Surrogate-model predictions (not calculations)

ML-HSE06 + SOC gives the Zn0.125Cd0.8125Mg0.0625Te–ZnMgTe (Zn content 12.5%) heterointerface on a (110) CdTe substrate (remark: this method failed a lab check) a hole barrier from the first layer into the second of 0.53 eV. ML-HSE06 + SOC predicts that the HgCdTe (Hg content 68.75%)–CdMgTe (Cd content 75%) heterointerface on a (001) CdTe substrate (remark: this method failed a lab check) has a hole barrier from the first layer into the second of 0.49 eV. ML-HSE06 + SOC gives the InAs–InGaSb (In content 68.75%) heterointerface on a (001) In0.375Ga0.625Sb substrate (remark: this method failed a lab check) a hole barrier from the first layer into the second of -0.53 eV. ML-HSE06 + SOC gives the ZnTe–InAlP (In content 87.5%) heterointerface on a (001) Si0.5Ge0.5 substrate (remark: this method failed a lab check) a hole barrier from the first layer into the second of 0.75 eV.